Estimated by a model fitted to DFT

At the surrogate r2SCAN+rVV10 level, a rhombohedral InSe(0001)/SrF2(111) junction shows a W_sep of 0.31 J m-2.
At the surrogate r2SCAN+rVV10 level, a LaRh(111)/YGe(001) junction shows a W_sep of 1.98 J m-2.
At the surrogate r2SCAN+rVV10 level, an InGaO3(0001)/CrGeTe3(0001) junction shows a W_sep of 0.32 J m-2.
At the surrogate r2SCAN+rVV10 level, I4/mmm MoSi2(110) on P6/mmm YSi2(11-20) shows a W_sep of 2.51 J m-2.
According to surrogate r2SCAN+rVV10, I4/mmm Gd2BiO2(103) on P63/mcm Hf5Ge3(10-11) has a W_sep of 2.29 J m-2.
According to surrogate r2SCAN+rVV10, Pm-3m PrHg(110) on Ibam SiS2(010) (remark: this method failed a lab check: work of separation) has a W_sep of 0.86 J m-2.
At the surrogate r2SCAN+rVV10 level, a Sc3InN(110)/MnIr(112) junction shows a W_sep of 3.13 J m-2.
At the surrogate r2SCAN+rVV10 level, an Y2C(0001)/tetragonal ZrO2(100) junction (remark: this method failed a lab check: work of separation) shows a W_sep of 1.62 J m-2.
According to surrogate r2SCAN+rVV10, a Ta3B2(110)/Ti2AlN(0001) junction has a W_sep of 5.3 J m-2.
At the surrogate r2SCAN+rVV10 level, R-3m RbLuO2(10-14) on P-3m1 SrMg2As2(0001) shows a W_sep of 0.85 J m-2.
At the surrogate r2SCAN+rVV10 level, Pbam Y4C5(100) on R32 Ni3S2(10-11) shows a W_sep of 1.74 J m-2.
According to surrogate r2SCAN+rVV10, P21/m HfS3(001) on Cmcm InPO4(011) has a W_sep of 0.24 J m-2.
According to surrogate r2SCAN+rVV10, a Ca5P3O12F(0001)/CdAs2(100) junction has a W_sep of 0.66 J m-2.
At the surrogate r2SCAN+rVV10 level, a PtS2(0001)/SrMg2Sb2(0001) junction shows a W_sep of 0.54 J m-2.
According to surrogate r2SCAN+rVV10, a β-W(100)/YGa2(0001) junction has a W_sep of 3.53 J m-2.
At the surrogate r2SCAN+rVV10 level, a FePt(100)/Ru2Si(010) junction shows a W_sep of 4.3 J m-2.
According to surrogate r2SCAN+rVV10, Pm-3m SrTl(111) on Fm-3m Ba2MgWO6(111) (remark: this method failed a lab check: work of separation) has a W_sep of 1.82 J m-2.
According to surrogate r2SCAN+rVV10, I4/mcm CuAl2(110) on I4/mmm Sr4P2O(101) (remark: this method failed a lab check: work of separation) has a W_sep of 1.4 J m-2.
According to surrogate r2SCAN+rVV10, a Ni(100)/ZnSnSb2(110) junction (remark: this method failed a lab check: work of separation) has a W_sep of 2.53 J m-2.
According to surrogate r2SCAN+rVV10, a Cu(111)/Bi(01-12) junction has a W_sep of 1.74 J m-2.
According to surrogate r2SCAN+rVV10, Pm-3m TiRe(100) on P4/mmm CuAu(101) has a W_sep of 3.63 J m-2.
At the surrogate r2SCAN+rVV10 level, a La(001)/YVO4(100) stack (remark: this method failed a lab check: a work of adhesion's change between two substrates) shows a W_sep of 1.64 J m-2.
At the surrogate r2SCAN+rVV10 level, a Pd(111)/RuGe(110) junction (remark: this method failed a lab check: work of separation) shows a W_sep of 3.5 J m-2.
According to surrogate r2SCAN+rVV10, a CaTe(100)/CsHgF3(100) junction has a W_sep of 1.61 J m-2.